A fitted model's guesses for known or invented materials

With ML-r2SCAN+rVV10, we obtain for As4 Ba1 Ca2 (Fdd2, no. 43) (remark: without LO-TO splitting) a highest Γ-point phonon frequency of 255 1/cm.